Estimates, from a fitted model

For each compound: ML-estimated Debye temperature θ_D [K]; ML-estimated volume per atom [Å³]; ML-estimated bulk modulus [gigapascals]; ML-estimated highest phonon frequency [wavenumbers]
V0.94Ta0.06 (Im-3m), 355, 14.06, 165, 301